| formula | space group | case | method | remark | transition level ε(0/-1) measured from the VBM [eV] |
|---|---|---|---|---|---|
| Zn₃MgTe₄ | P4̄3m, No. 215 | Te_Mg | ML-HSE06 hybrid DFT | further charges may be stable | 1.67 |